Machine-learning estimates, not calculations

silicon, Bi replacing a Si atom next to Pd substituting for Si
functional: ML-estimated HSE06
neutral-state association energy: 0.82 eV

rhombohedral LaAlO3 [R-3c], interstitial F beside a Sb atom occupying an Al site
functional: ML-estimated HSE06
binding energy in the neutral charge state: 3.24 eV